Estimates, from a fitted model

Columns: ML-estimated heat conductivity [W/(m K)]; ML-estimated melting temperature T_m [K]; ML-estimated highest optical phonon frequency [cm⁻¹]; ML-estimated Debye θ [K]; ML-estimated modulus of rigidity [GPa]
Pb₂CeBr₂O₃, 1.39 1200 540 203 23.1
In₃Cr₂Na₃Te₉, 0.75 942 240 153 11.7
Nd2SiAu, 2.80 1585 250 213 29.2
MgSr₂P₂ (Cmc2₁), 1.98 1571 320 325 29.3
Se8Ti3Zr, 2.65 1383 300 229 23.0
LiClO₃, 1.71 498 1000 352 15.5
TaGa₀.₀₉Fe₁.₁₇Te₂.₉₁, 1.71 1251 260 178 20.2
Sc₀.₅₃Yb₁.₄₇Si₂O₇ (C2/m), 3.94 2126 1100 524 69
Ni₁₂Y₂Sb₇ (P6₃/m), 8.2 1490 260 331 57
SnVTe₃, 0.95 1037 260 168 16.4
Hf₄GeC₃, 28.2 3085 650 457 132
Cu3NbS3.71Se0.29, 3.22 1393 430 289 25.8
Gd₂.₈₇Pb₀.₁₃Fe₅O₁₂, 4.01 1839 730 484 69
LaB₂PdBrO₅, 3.64 1452 1400 330 31.6
SnCu₂S₂, 0.97 1010 310 257 26.6
SnBeBaS₄, 1.36 1384 590 253 20.0
RbBiTe2, 0.68 1025 130 157 15.4
HgTlS₂ (C2/m), 0.74 788 330 123 11.4
Cd₃As₀.₉₄P₁.₀₆, 1.80 1052 280 207 24.1
Cu3NbS3.73Se0.27, 3.28 1395 430 289 25.7
AgGdMo₂O₈, 1.68 1273 890 295 28.8
Cu₃TaS₃.₇₂Se₀.₂₈, 3.03 1380 420 257 24.1
Al₃Ce₂Ba₂N₇, 3.98 1985 800 419 64
NaBTe₂, 2.06 816 720 159 9.1
YSbSe₂O, 1.65 1313 460 221 27.2
CeORuSe2, 1.66 1509 450 234 34.5
RbMgPt3, 22.6 1469 260 202 40.2
Dy2MnSi2O8, 3.03 1826 980 497 69
ScMo₀.₈₅W₀.₁₅N₃, 7.6 1811 970 455 61
ScAgSe2, 1.08 1408 250 216 24.1
Mn₀.₀₆Cd₀.₉₄Te, 2.61 1216 170 156 13.6
Dy₁.₈Nd₀.₂O₃, 4.59 2526 610 388 65